Output of a DFT surrogate for possibly hypothetical materials (not simulated directly)

Formula, Symmetry, Case, Functional, Remark, Result
In3Si6N11, P4bm, -, ML-r²SCANh, without LO-TO splitting, ω_max(Γ) 1191 cm^-1
Bi2InS4H(10-1) slab, C2/m, from the bulk band edges, ML-HSE06, -, ionisation energy 6.02 eV
NaCoN, P42/mmc, "neutral missing N atom (VN), nitrogen-rich environment", ML-r2SCAN, -, E_form 2.60 eV
ScFeN2, P4/nmm, -, ML-r2SCAN, -, ΔHf -1.05 eV per atom
TiTa2W3Tc4, R-3m, (0001) surface, ML-r2SCAN, -, work function φ 3.72 eV
amorphous As21Ge10Te54Se15, -, -, ML-r²SCAN+rVV10, a learned potential made the glass, E 18.3 GPa
Al2CoSeS3, P1, -, ML-r²SCAN and r²SCAN+rVV10, -, static relative permittivity 7.7
"non-crystalline titanium-germanium-arsenic-phosphorus (23 at.% Ti, 48 at.% Ge, 22 at.% As and 7 at.% P)", -, -, ML-r²SCAN+rVV10, a learned potential made the glass, E 81 GPa